Estimates, from a fitted model

# ML-estimated band gap E_g [eV]; ML-estimated melting point T_m [K]; ML-estimated thermal conductivity [W/(m K)]; ML-estimated volume per atom [Å³]; ML-estimated linear thermal expansion coefficient [10⁻⁶ K⁻¹]
Sr0.05Cu2TePb0.95O7: 1.7 1200 3.33 11.95 7.9
Cu0.997Nb0.003O: 1.5 1500 7.5 10.52 9.3
Cl4Cs2F2Zr: 5.3 940 0.74 28.3 32.3
Cs0.22Rb0.78CrI3 (Pnma, #62): 1.7 820 0.412 39.1 31.2
Ga2Hg0.9Pd0.1Se4: 1.8 1200 1.22 25.2 9.2
AgBr0.25Cl0.75: 2.9 710 0.64 22.1 32.3
Ca2BaO4: 4.2 1800 2.29 15.60 13.9
Te3P3.8As0.2: 1.2 650 1.52 26.6 17.9
KInSn2O6: 3.4 1900 5.9 13.82 8.5
Pb0.93Sr0.07Te: 0.41 1200 1.50 33.5 20.4
Sr3Sm2B4O12: 5.9 1700 1.76 12.60 11.0
Zn6Se2.5S2.5F2: 2.5 1300 2.13 18.79 11.6
K2MgGe3Se8 (P212121, #19): 2.2 830 0.78 28.5 19.8
CaBr2O4: 3.4 750 1.75 16.00 28.2
AsErSe3: 1.2 1200 1.06 24.8 12.9
Ba2SnO3F2: 4.1 1700 2.45 16.82 14.4
KAlSe2: 3.5 1100 1.59 28.3 25.1
CsBeCl3: 7.8 650 0.81 29.1 36.8
MgAs2S6: 2.4 730 2.65 23.3 16.0
Na2ZnS2: 3.6 1200 2.14 21.2 23.7
SrZn2P1.5Sb0.5 (P-3m1, #164): 0.77 1400 2.74 22.3 13.0
CrSe4P: 1.0 1000 3.29 23.1 11.9
Ca0.94Cd0.06Al2S4 (Fddd, #70): 4.6 1500 2.41 21.7 12.0
SnH5CCl0.91Br2.09N2: 2.8 470 0.94 16.71 29.1
Cd0.37Mg0.63Se: 3.1 1400 2.68 26.6 4.6
Eu0.8Ba0.2Mn2P2: 0.52 1600 2.82 20.0 15.4
Si0.7Mo0.3S2: 1.7 1200 5.9 22.4 12.8
Ti3Si2N6O25: 3.6 670 2.42 13.18 16.9
Ba2PrAlTe2O9: 3.8 1500 1.03 16.46 13.5
Pr0.05Nd1.95O3: 4.8 2400 2.55 16.03 11.1
PtCrO3: 1.3 1800 12.0 10.20 6.4
K6Ge2Se7: 2.4 970 0.92 32.1 28.0